ML-r2SCAN+rVV10 gives a (001) slab of monoclinic AlK₁₅Te₈Se₁₅ (P2₁/m, no. 11) a surface energy of 0.27 J/m².

ML-r2SCAN predicts that a (001) slab of triclinic TaBi₂AgTe₂O₁₀ (P-1, no. 2) has a surface energy of 0.34 J/m².

ML-r2SCAN gives the (110) surface of CaMg2MoN4 (Pmn21) a surface energy of 1.07 J/m².

ML-PBEsol gives a (10-10) slab of trigonal InTa₂ (P-31m, no. 162) a surface energy of 1.99 J/m².